film of largely disordered Ca3Pd on Al2O3
functional: ML-DFT-r2SCAN
remark: a learned potential made the glass; this method failed a lab check
effective work function: 3.18 eV

a-Si0.67Ta0.22Sc0.11O1.761N0.196
functional: an ML model of a learned potential
mass density (ρ): 3.60 g cm⁻³

barium tantalum fluoride BaTaF7 (P21/c)
functional: ML-r2SCAN+U
shear modulus: 18.9 GPa

a-(La2O3)0.55(TiO2)0.45
functional: ML-r2SCAN+rVV10
remark: a learned potential made the glass
formation energy per atom (E_form): -3.66 eV per atom

Pb(111)–N-ended ε-Fe2N-structured Ta2N(0001) interface
functional: ML-r2SCAN+rVV10
remark: this method failed a lab check
work of interfacial separation per unit area: 0.81 J/m²

CoSi deposited on CdSe(000-1)
functional: ML-DFT-r2SCAN
specific interfacial energy: 1.86 J/m²

tin indium zirconium nitride Sn18InZr20N40 (P1)
functional: ML-DFT-r2SCAN
shear modulus: 48.0 GPa

film of Rh3W on HfSiO4
functional: ML-DFT-r2SCAN
remark: a learned potential made the glass; this method failed a lab check
effective work function: 4.68 eV